Estimates from a network trained on simulations for possibly hypothetical materials.

Calculations on Ir(111) on Sc2O3(110) (bixbyite structure) with ML-r²SCAN+rVV10 (remark: this method failed a lab check) yield a work of separation of 1.48 J/m².
With ML-r²SCAN+rVV10, we obtain for the Pt (111)/fluorite-structured NiSi2 (110) interface (remark: this method failed a lab check) a work of separation of 4.20 J/m².
Calculations on the Ca (111)/V-terminated cubic perovskite-structured SrVO3 (001) interface with ML-r²SCAN+rVV10 (remark: this method failed a lab check) yield a work of separation of 3.03 J/m².
Calculations on the Au (111)/CrB-structured TaB (101) interface with ML-r²SCAN+rVV10 (remark: this method failed a lab check) yield a work of separation of 2.96 J/m².
Calculations on the Ag (001)/C49-structured HfSi2 (101) interface with ML-r²SCAN+rVV10 (remark: this method failed a lab check) yield a work of separation of 2.12 J/m².
With ML-r²SCAN+rVV10, we obtain for Sn(100) on CoSi2(110) (fluorite structure) (remark: this method failed a lab check) a work of separation of 1.86 J/m².
With ML-r²SCAN+rVV10, we obtain for the Ag (111)/β-NaFeO2-structured MgSiN2 (010) interface (remark: this method failed a lab check) a work of separation of 0.99 J/m².
Calculations on the Re (0001)/O-terminated delafossite-structured PtCoO2 (0001) interface with ML-r²SCAN+rVV10 (remark: this method failed a lab check) yield a work of separation of 3.94 J/m².
With ML-r²SCAN+rVV10, we obtain for Co(0001) on Zr-ended CaZrO3(010) (orthorhombic perovskite structure) (remark: this method failed a lab check) a work of separation of 1.54 J/m².
With ML-r²SCAN+rVV10, we obtain for Pb(001) on ZnO(11−20) (wurtzite structure) (remark: this method failed a lab check) a work of separation of 0.66 J/m².
With ML-r²SCAN+rVV10, we obtain for the Co (0001)/rhenium diboride-structured ReB2 (10−10) interface (remark: this method failed a lab check) a work of separation of 4.74 J/m².
With ML-r²SCAN+rVV10, we obtain for the Sn (100)/fluorite-structured CaF2 (110) interface (remark: this method failed a lab check) a work of separation of 0.33 J/m².
Calculations on the Nb (110)/rock salt-structured TaC (001) interface with ML-r²SCAN+rVV10 (remark: this method failed a lab check) yield a work of separation of 3.67 J/m².
With ML-r²SCAN+rVV10, we obtain for Ag(111) on IrSi(010) (MnP structure) (remark: this method failed a lab check) a work of separation of 2.54 J/m².
With ML-r²SCAN+rVV10, we obtain for TiAl(101) on Mo-ended MoB2(0001) (rhombohedral MoB2 structure) (remark: this method failed a lab check) a work of separation of 4.61 J/m².
With ML-r²SCAN+rVV10, we obtain for the Pb (111)/MnP-structured PtSi (111) interface (remark: this method failed a lab check) a work of separation of 1.45 J/m².
Calculations on the Ni (111)/ζ-Fe2N-structured Mo2C (111) interface with ML-r²SCAN+rVV10 (remark: this method failed a lab check) yield a work of separation of 3.81 J/m².
Calculations on the La (111)/BaO-terminated cubic perovskite-structured BaZrO3 (001) interface with ML-r²SCAN+rVV10 (remark: this method failed a lab check) yield a work of separation of 1.05 J/m².
With ML-r²SCAN+rVV10, we obtain for the Cu (001)/ζ-Fe2N-structured V2C (110) interface (remark: this method failed a lab check) a work of separation of 3.55 J/m².
With ML-r²SCAN+rVV10, we obtain for the Ru (0001)/V-terminated A15-structured V3Si (001) interface (remark: this method failed a lab check) a work of separation of 5.06 J/m².
With ML-r²SCAN+rVV10, we obtain for the Cd (0001)/calcite-structured CaCO3 (10−14) interface (remark: this method failed a lab check) a work of separation of 0.40 J/m².
With ML-r²SCAN+rVV10, we obtain for the Ca (111)/paratellurite-structured TeO2 (101) interface (remark: this method failed a lab check) a work of separation of 4.17 J/m².
With ML-r²SCAN+rVV10, we obtain for the Ag (111)/rutile-structured MgF2 (110) interface (remark: this method failed a lab check) a work of separation of 0.49 J/m².
With ML-r²SCAN+rVV10, we obtain for the Ni (111)/V-terminated cubic perovskite-structured SrVO3 (001) interface (remark: this method failed a lab check) a work of separation of 1.91 J/m².